{"formula": "amorphous SiO2/HfO2 with an oxide layer of 75% Gd and 25% W", "xc": "ML-r2SCAN", "remark": "a learned potential made the glass; this method failed a lab check; the HfO2 is largely crystalline", "ΔV_T [V]": -0.31}
{"formula": "amorphous SiO2/HfO2 with an oxide layer of 75% P and 25% Be", "xc": "ML-r2SCAN", "remark": "a learned potential made the glass; this method failed a lab check; the HfO2 is largely crystalline", "ΔV_T [V]": -0.31}
{"formula": "amorphous SiO2/HfO2 with a dipole layer of P oxide", "xc": "ML-r2SCAN", "remark": "a learned potential made the glass; this method failed a lab check; the HfO2 is largely crystalline", "ΔV_T [V]": -0.48}
{"formula": "amorphous SiO2/HfO2 with a mixed-oxide dipole layer (75% Ba, 25% Sm)", "xc": "ML-r2SCAN", "remark": "a learned potential made the glass; this method failed a lab check; the HfO2 is largely crystalline", "ΔV_T [V]": -1.19}
{"formula": "amorphous SiO2/HfO2 with an oxide layer of 75% Pm and 25% Li", "xc": "ML-r2SCAN", "remark": "a learned potential made the glass; this method failed a lab check; the HfO2 is largely crystalline", "ΔV_T [V]": -0.67}
{"formula": "amorphous SiO2/HfO2 with a mixed-oxide dipole layer (75% Nb, 25% Ge)", "xc": "ML-r2SCAN", "remark": "a learned potential made the glass; this method failed a lab check; the HfO2 is largely crystalline", "ΔV_T [V]": -0.19}
{"formula": "amorphous SiO2/HfO2 with a mixed-oxide dipole layer (75% Ga, 25% Ra)", "xc": "ML-r2SCAN", "remark": "a learned potential made the glass; this method failed a lab check; the HfO2 is largely crystalline", "ΔV_T [V]": -0.37}
{"formula": "stack with Sc oxide between amorphous SiO2 and amorphous HfO2 at a coverage of 3.6×10¹⁴ cations/cm²", "xc": "ML-r2SCAN", "remark": "a learned potential made the glass; this method failed a lab check; the HfO2 is largely crystalline", "ΔV_T [V]": -0.12}
{"formula": "amorphous SiO2/HfO2 with a mixed-oxide dipole layer (75% P, 25% Ca)", "xc": "ML-r2SCAN", "remark": "a learned potential made the glass; this method failed a lab check; the HfO2 is largely crystalline", "ΔV_T [V]": -0.55}
{"formula": "amorphous SiO2/HfO2 with a mixed-oxide dipole layer (50% Ga, 50% Tc)", "xc": "ML-r2SCAN", "remark": "a learned potential made the glass; this method failed a lab check; the HfO2 is largely crystalline", "ΔV_T [V]": -0.06}
{"formula": "amorphous SiO2/HfO2 with an oxide layer of 75% Th and 25% P", "xc": "ML-r2SCAN", "remark": "a learned potential made the glass; this method failed a lab check; the HfO2 is largely crystalline", "ΔV_T [V]": -0.41}
{"formula": "amorphous SiO2/HfO2 with an oxide layer of 75% Sm and 25% U", "xc": "ML-r2SCAN", "remark": "a learned potential made the glass; this method failed a lab check; the HfO2 is largely crystalline", "ΔV_T [V]": -0.33}
{"formula": "amorphous SiO2/HfO2 with a mixed-oxide dipole layer (75% Ac, 25% Dy)", "xc": "ML-r2SCAN", "remark": "a learned potential made the glass; this method failed a lab check; the HfO2 is largely crystalline", "ΔV_T [V]": -0.55}
{"formula": "amorphous SiO2/HfO2 with an oxide layer of 50% Sc and 50% Sn", "xc": "ML-r2SCAN", "remark": "a learned potential made the glass; this method failed a lab check; the HfO2 is largely crystalline", "ΔV_T [V]": -0.10}
{"formula": "amorphous SiO2/HfO2 with an oxide layer of 75% La and 25% Yb", "xc": "ML-r2SCAN", "remark": "a learned potential made the glass; this method failed a lab check; the HfO2 is largely crystalline", "ΔV_T [V]": -0.56}
{"formula": "amorphous SiO2/HfO2 gate stack with 10.9×10¹⁴ cations/cm² in its 50% Ba–50% Lu oxide dipole layer", "xc": "ML-r2SCAN", "remark": "a learned potential made the glass; this method failed a lab check; the HfO2 is largely crystalline", "ΔV_T [V]": -0.87}
{"formula": "amorphous SiO2/HfO2 with a mixed-oxide dipole layer (75% Rb, 25% Gd)", "xc": "ML-r2SCAN", "remark": "a learned potential made the glass; this method failed a lab check; the HfO2 is largely crystalline", "ΔV_T [V]": -1.72}
{"formula": "amorphous SiO2/HfO2 with a mixed-oxide dipole layer (75% Eu, 25% Be)", "xc": "ML-r2SCAN", "remark": "a learned potential made the glass; this method failed a lab check; the HfO2 is largely crystalline", "ΔV_T [V]": -0.34}
{"formula": "amorphous SiO2/HfO2 with an oxide layer of 75% Po and 25% Tl", "xc": "ML-r2SCAN", "remark": "a learned potential made the glass; this method failed a lab check; the HfO2 is largely crystalline", "ΔV_T [V]": -0.92}
{"formula": "amorphous SiO2/HfO2 with an oxide layer of 75% Be and 25% Tc", "xc": "ML-r2SCAN", "remark": "a learned potential made the glass; this method failed a lab check; the HfO2 is largely crystalline", "ΔV_T [V]": 0.00}
{"formula": "amorphous SiO2/HfO2 with an oxide layer of 50% Al and 50% Rb", "xc": "ML-r2SCAN", "remark": "a learned potential made the glass; this method failed a lab check; the HfO2 is largely crystalline", "ΔV_T [V]": -1.02}
{"formula": "amorphous SiO2/HfO2 with a mixed-oxide dipole layer (50% B, 50% Sr)", "xc": "ML-r2SCAN", "remark": "a learned potential made the glass; this method failed a lab check; the HfO2 is largely crystalline", "ΔV_T [V]": -0.78}
{"formula": "amorphous SiO2/HfO2 with a mixed-oxide dipole layer (50% Ce, 50% Li)", "xc": "ML-r2SCAN", "remark": "a learned potential made the glass; this method failed a lab check; the HfO2 is largely crystalline", "ΔV_T [V]": -0.73}
{"formula": "amorphous SiO2/HfO2 gate stack with 3.6×10¹⁴ cations/cm² in its 50% Ag–50% W oxide dipole layer", "xc": "ML-r2SCAN", "remark": "a learned potential made the glass; this method failed a lab check; the HfO2 is largely crystalline", "ΔV_T [V]": -0.68}
{"formula": "amorphous SiO2/HfO2 with an oxide layer of 75% Li and 25% Ga", "xc": "ML-r2SCAN", "remark": "a learned potential made the glass; this method failed a lab check; the HfO2 is largely crystalline", "ΔV_T [V]": -0.70}
{"formula": "amorphous SiO2/HfO2 with a mixed-oxide dipole layer (75% Al, 25% Lu)", "xc": "ML-r2SCAN", "remark": "a learned potential made the glass; this method failed a lab check; the HfO2 is largely crystalline", "ΔV_T [V]": 0.03}
{"formula": "amorphous SiO2/HfO2 with a mixed-oxide dipole layer (50% Mg, 50% Mo)", "xc": "ML-r2SCAN", "remark": "a learned potential made the glass; this method failed a lab check; the HfO2 is largely crystalline", "ΔV_T [V]": -0.23}
{"formula": "amorphous SiO2/HfO2 gate stack with 10.9×10¹⁴ cations/cm² in its 50% Ge–50% V oxide dipole layer", "xc": "ML-r2SCAN", "remark": "a learned potential made the glass; this method failed a lab check; the HfO2 is largely crystalline", "ΔV_T [V]": -0.18}
{"formula": "amorphous SiO2/HfO2 with an oxide layer of 75% Dy and 25% Y", "xc": "ML-r2SCAN", "remark": "a learned potential made the glass; this method failed a lab check; the HfO2 is largely crystalline", "ΔV_T [V]": -0.39}
{"formula": "amorphous SiO2/HfO2 gate stack with 10.9×10¹⁴ cations/cm² in its 50% Mg–50% Zr oxide dipole layer", "xc": "ML-r2SCAN", "remark": "a learned potential made the glass; this method failed a lab check; the HfO2 is largely crystalline", "ΔV_T [V]": -0.19}
{"formula": "amorphous SiO2/HfO2 with a mixed-oxide dipole layer (75% Lu, 25% In)", "xc": "ML-r2SCAN", "remark": "a learned potential made the glass; this method failed a lab check; the HfO2 is largely crystalline", "ΔV_T [V]": -0.19}
{"formula": "amorphous SiO2/HfO2 with a mixed-oxide dipole layer (75% Li, 25% Zr)", "xc": "ML-r2SCAN", "remark": "a learned potential made the glass; this method failed a lab check; the HfO2 is largely crystalline", "ΔV_T [V]": -0.74}